Properties predicted by machine learning for known or invented materials (not simulated directly)

With ML-r²SCAN+rVV10 with HSE06 band edges, we obtain for Na(110) on orthorhombic perovskite-type LaGaO3(010) an electron barrier of 2.03 eV.
Calculations on CuZn(110) on ilmenite-type MgTiO3(0001) with ML-r²SCAN+rVV10 with HSE06 band edges yield an electron barrier of 1.99 eV.
Calculations on Re(0001) on Sr-terminated orthorhombic perovskite-type SrHfO3(101) with ML-r²SCAN+rVV10 with HSE06 band edges yield an electron barrier of 2.35 eV.
With ML-r²SCAN+rVV10 with HSE06 band edges, we obtain for Ga(010) on HfO2(−111) (baddeleyite type) an electron barrier of 1.88 eV.